Neural-network predictions for possibly hypothetical materials (not simulated directly)

- La2Rh4ZnAs3 (space group P63mc): ML-r2SCAN formation energy from the elements -0.97 eV atom⁻¹
- AlCu3Fe8O16 (space group #115): ML-r2SCAN+U (remark: without LO-TO splitting) highest-frequency Γ mode without LO–TO splitting 689 1/cm